Estimated by a model fitted to DFT

In2S3(001) on top of hexagonal GaN(11-20)
functional: ML-r2SCAN+rVV10
ideal work of separation (W_sep): 1.46 J/m2

Pm-3m PdCu3(110) on Fm-3m YB12(110)
functional: ML-r2SCAN+rVV10
ideal work of separation (W_sep): 3.5 J/m2

Pm-3n V3Si(100) on Fm-3m Rh(111)
functional: ML-r2SCAN+rVV10
ideal work of separation (W_sep): 5.65 J/m2

Na3AgO2(011) on top of CaMoO4(101)
functional: ML-r2SCAN+rVV10
ideal work of separation (W_sep): 0.91 J/m2

R-3c Ti2O3(0001) on P42/nmc HfO2(001)
functional: ML-r2SCAN+rVV10
remark: this method failed a lab check: work of separation
ideal work of separation (W_sep): 1.84 J/m2

Pnma Cs2S(100) on Fm-3m Na2Se(110)
functional: ML-r2SCAN+rVV10
ideal work of separation (W_sep): 0.33 J/m2

CaMg2N2(0001) on top of BaSnO3(100)
functional: ML-r2SCAN+rVV10
ideal work of separation (W_sep): 2.02 J/m2

Cmcm SrSn(010) on Cmcm InBr(110)
functional: ML-r2SCAN+rVV10
remark: this method failed a lab check: work of separation
ideal work of separation (W_sep): 0.61 J/m2

Y3Ge5(001) on top of NiS(02-21)
functional: ML-r2SCAN+rVV10
ideal work of separation (W_sep): 1.81 J/m2

Hf(0001) on top of Pd(110)
functional: ML-r2SCAN+rVV10
ideal work of separation (W_sep): 5.66 J/m2

Ti2GaN(0001) on top of PtSn2(110)
functional: ML-r2SCAN+rVV10
ideal work of separation (W_sep): 3.29 J/m2

ScS(100) on top of SrMoO4(001)
functional: ML-r2SCAN+rVV10
remark: this method failed a lab check: work of separation
ideal work of separation (W_sep): 1.34 J/m2

Ti2AlN(0001) on top of CuGaSe2(110)
functional: ML-r2SCAN+rVV10
remark: this method failed a lab check: work of separation
ideal work of separation (W_sep): 2.96 J/m2

I4/m Zr5Te4(100) on R32 Ni3S2(01-12)
functional: ML-r2SCAN+rVV10
ideal work of separation (W_sep): 1.9 J/m2

TaAs(001) on top of Sr2TiO4(001)
functional: ML-r2SCAN+rVV10
remark: this method failed a lab check: work of separation
ideal work of separation (W_sep): 1.42 J/m2

PrBr3(10-11) on top of cubic CdS(100)
functional: ML-r2SCAN+rVV10
ideal work of separation (W_sep): 0.55 J/m2